# Properties predicted by machine learning (not simulated directly)

Compound; Theory; Remark; Work of separation per unit area [J/m²]
tetragonal PrSF (001) on top of cubic InP (100); ML-r2SCAN+rVV10; this method failed a lab check; 0.89